A fitted model's guesses for real and hypothetical materials (not first-principles results):

Compound & Space group & System & Theory & Remark & Result \\
\hline
tetragonal intermetallic V$_{3}$CrPt$_{12}$ & P4/mmm & - & ML-GGA-PBEsol & - & ρ(300 K) 27.9 μΩ·cm \\
monolayer Bi2Te3 on Pb(100) & - & - & ML-r2SCAN+rVV10 with HSE06 band edges & this method failed a lab check & electron Schottky barrier -0.73 eV \\
RbTh2Tl4CuAg2Te8 & C2/m & - & ML-r2SCAN+rVV10 & - & electron effective mass m* 0.62 m_e \\
tetragonal Bi$_{2}$BrO$_{4}$Sm & P4/mmm & S$_{Br}$ & an ML model of the study of a defect (r2SCAN, against HSE06's band edges, with one trapped carrier's self-interaction removed) & further charges may be stable & E$_{form}$ (mid-gap Fermi level, growth conditions favoring the defect) 0.79 eV \\
YZn12 on ZnO(000-1) & - & - & ML-r2SCAN with HSE06 band edges & this method failed a lab check & electron Schottky barrier 0.04 eV \\
amorphous In45Ga26Se29 & - & - & ML-r2SCAN with HSE06's shift & a learned potential made the glass; this method failed a lab check & predicted Tauc-plot optical bandgap 0.45 eV \\
cubic As & Fd-3m & - & ML-r²SCAN & - & direction-averaged coefficient of linear thermal expansion (CLTE) at 300 K 8.8 ppm/K \\
Fm-3m ZrN(100) contact on R-3m Ba$_{3}$Nb$_{2}$O$_{8}$(0001), lattice match 2 & - & - & ML-r2SCAN+rVV10 with HSE06 band edges & this method failed a lab check & electron Schottky barrier 0.47 eV \\